Estimates, from a fitted model

Columns: ML-estimated E_g [electronvolts]; ML-estimated Vickers hardness [GPa]
Gd4H9NO13 4.5 2.69
Rb2Zn3H2S2.97Se0.03O12F4 6.5 2.43
tetragonal LaBi2BrO4 [#123] 2.2 2.91
LiSnP 0.9 2.96
triclinic ruthenium arsenide RuAs4 [#2] 0.29 7.6
ScTaSO2 1.5 9.2
Pb3CaGe2O8 3.5 3.71
Ag0.4Al0.192Cd0.2In2.208Te4 0.8 1.54
Br0.08F0.92 4.5 0.84
BaHg3Se2Br2Cl2 2.5 0.58
RbInAs2O7 4.1 4.05
Gd0.2Ce1.8O3 2.8 7.5
Rb2PbBr3Cl3 2.3 0.63
GeS0.03Se0.97 1.2 1.26
ZrSi0.99Ge0.01O4 7.1 17.6
Pb1.08Se0.07S0.93 0.52 0.70
SiPbS3 2.6 1.58
zirconium titanium sulfide Zr0.73Ti0.27S3 1.6 3.32
Ag0.5Br0.5CO 3.4 1.61
Cs3Bi0.5P1.5Br9 2.3 0.83
Eu3Ni2Sb3O14 3.0 10.7
GdMn0.95Ca0.05O3 1.3 12.0
GdAlTeO6 4.8 8.0
Sr6La2Mg3As2P6 1.3 3.98
Nb2CuAg3Se12 1.1 2.21
manganese sodium oxide MnNa2O3 1.9 4.42
MnN3Cl2 4.4 1.25
copper silver bismuth selenide Cu0.336Ag0.084Bi2Se3 0.64 1.14
thallium holmium aluminum selenide Tl2HoAlSe4 1.7 1.49
PtO0.02Se0.98S 0.9 2.04
K0.6Rb1.4CrAg2S4 1.4 1.64
potassium sodium silicide K0.75Na0.25Si 1.7 1.63